Rough figures, taken from calculations and perturbed at random

| Compound | Case | Theory | Binding energy E_b ((Lu_Hf–Si_Hf)⁻¹ from Lu_Hf⁻¹ + Si_Hf⁰, positive if bound) [eV] |
|---|---|---|---|
| baddeleyite-type HfO₂ | Si_Hf–Lu_Hf center | approximate HSE06 | 0.66 |